Estimated by a model fitted to DFT

ML-predicted r²SCAN+rVV10 gives a L12 NbRh3 (100)/fcc Cu (110) stack an ideal work of separation of 3.73 J/m^2.
ML-predicted r²SCAN+rVV10 gives an orthorhombic CaZrO3 (100)/marcasite-type OsSb2 (110) stack an ideal work of separation of 0.65 J/m^2.